Crystal & Symmetry & Case & Theory & Result \\
\hline
RbAtCl4 & I4/mcm & - & ML-r²SCAN + spin-orbit coupling & conduction band spin-splitting energy 0 meV \\
Sr2Cu2Ga3 & C2/m & - & ML-r²SCAN & ε_2 at 1 eV excluding the intraband (Drude) term 29 \\
Cu (001)/CdF2 (111) & - & - & ML-r²SCAN+rVV10 & interlayer distance at the interface 2.0 angstrom \\
Cs4Pb2Te7 & C2, monoclinic & - & ML-r²SCAN+rVV10 & tensile modulus 16 GPa \\
Eu2SiO3Br2 & I4/m & at 300 K & ML-r²SCAN & C_v-weighted anharmonic phonon linewidth as % of frequency 5.1 \\
CuSi2(PO4)3 & R-3c, rhombohedral & - & ML-r²SCAN & incompressibility K 101 GPa \\
ScV2Al20 & Fd-3m & - & ML-r²SCAN & incompressibility K 103 GPa \\
Mg2Sn3Sb15Ir3Pt2 & C2/m & - & ML-r²SCAN & ε_2 at 0.5 eV excluding the intraband (Drude) term 20 \\